## Rb₃InSe₃ (C2/m), 300 K
ML-r2SCAN+rVV10 results
frequency at which the normalised accumulated lattice thermal conductivity reaches 90%: 75 cm⁻¹